Calculated results with some random noise added

We ran approximate HSE06 on a vacancy on the O site beside Zr substituting for Hf in polar orthorhombic HfO2 and found that its binding energy of the +1 complex is -0.08 eV. When the Al_Zr substitutional defect adjacent to one Ga atom in place of a host Zr atom in monoclinic ZrO2 is calculated with approximate HSE06, the reaction energy gain for Al_Zr(0) + Ga_Zr(0) → Al_Zr–Ga_Zr(0) is 1.46 eV. We ran approximate HSE06 on substitutional O on the C site paired with Al occupying one C site at nearest-neighbour distance in cubic diamond (C) and found that its defect-pair binding energy for Al_C(0) + O_C(+1) → Al_C–O_C(+1) is 4.08 eV. We ran approximate HSE06 on a V_Al vacancy in zinc-blende AlAs in F-43m (remark: v_Al(+1) can rearrange into a lower defect; v_Al can rearrange into a lower defect) and found that its energy of the +1/0 transition above the valence band top is 0.01 eV. We ran approximate HSE06 on a nearest-neighbor pair of a H interstitial and In replacing a Ge atom in Ge-I and found that its binding energy of the neutral pair is 1.82 eV. We ran approximate r2SCAN on O interstitial in charge state 0 in wurtzite AlN and found that its diffusion barrier (in all three dimensions) is 1.93 eV. When the nearest-neighbour pair of one As atom in place of a host Si atom and one Mg atom in place of a host Si atom in 4H-SiC is calculated with approximate HSE06, the energy gain upon As_Si(+1) + Mg_Si(-1) → As_Si–Mg_Si(0) is 0.75 eV. When Hf on Al's site in alpha-Al2O3 is calculated with approximate HSE06, the thermodynamic 0/-1 level above the valence band is 7.04 eV. When N on O's site next to N on O's site in hexagonal La2O3 is calculated with approximate HSE06 (remark: N_O–N_O(+4) may not be converged; a level of N_O–N_O may be missing), the ε(+4/+3) referenced to the valence band edge is 1.46 eV. When Zr on the Ga site paired with a missing O atom in β-Ga2O3 in C2/m is calculated with approximate HSE06 (remark: Zr_Ga–v_O(+3) has rearranged away from the named sites), the complex binding energy for total charge +3 is -0.7 eV. When the As_N-Li_Ga pair in wurtzite GaN in P63mc is calculated with approximate HSE06 (remark: As_N–Li_Ga can rearrange into a lower defect), the binding energy for E_F pinned at mid-gap is 1.09 eV. When Se on Si's site next to interstitial O in diamond cubic Si in Fd-3m is calculated with approximate HSE06, the pair binding energy for a Fermi level at the conduction band's bottom is -0.1 eV.